ML-DFT-r2SCAN gives Ir$_4$NiY$_5$ (P4/mmm) a formation energy of -0.76 eV atom⁻¹.

ML-DFT-r2SCAN predicts that MgSc6SnTe3S8 (Pm) has a formation energy of -1.76 eV atom⁻¹.

ML-DFT-r2SCAN predicts that RuRh2Pt6 (C2/m) has a formation energy of 0.00 eV atom⁻¹.

ML-DFT-r2SCAN gives Ni2HfAs (Cmcm) a formation energy of -0.68 eV atom⁻¹.